These calculated values have been blurred a little, so none is exact

Within approximate HSE06, the fluorine–vacancy complex (F<sub>O</sub>–V<sub>Be</sub>) in bromellite (BeO) is found to have a charge-state transition level (−/3−) under the CBM of 0.51 eV.

The nitrogen–nitrogen complex (N<sub>O</sub>–N<sub>O</sub>) in OZn was studied in approximate HSE06, where its charge-state transition level (−/2−) under the CBM equals 0.01 eV.